Calculated results with some random noise added

compound, symmetry, case, functional, result
4H-SiC, -, "carbon-vacancy-assisted migration of carbon-site oxygen, q = 0", approximate r2SCAN meta-GGA, migration barrier in the (0 0 1) plane 3.28 eV
monoclinic HfO2, -, sulfur-titanium pair (S_O–Ti_Hf), approximate HSE06 hybrid DFT, binding energy for S_O (q = +4) + Ti_Hf (q = 0) ⇌ (S_O-Ti_Hf) (q = +4) (energy released on pairing) 1.17 eV
diamond cubic Si, Fd-3m, P on Si's site next to interstitial C, approximate HSE06 hybrid DFT, binding energy for Fermi level at the valence band maximum (energy released on pairing) -0.13 eV
w-AlN, -, gallium-silicon pair (Ga_Al–Si_Al), approximate HSE06 hybrid DFT, binding energy for Fermi level in the middle of the gap (energy released on pairing) -0.3 eV